Estimated by a model fitted to DFT

estimated HSE06 predicts that a substitutional Ge impurity at the Si site paired with a substitutional O impurity at the Si site in 4H-CSi in P6₃mc has a complex binding energy (Ge(Si)⁰ + O(Si)⁺¹ → (Ge(Si)–O(Si))⁺¹, positive means attraction) of 0.15 eV.
estimated HSE06 gives Nb on Hf's site next to interstitial Na in monoclinic HfO2 in P21/c (remark: shallow levels aren't counted) an acceptor level (0/−1) above E_v of 5.64 eV.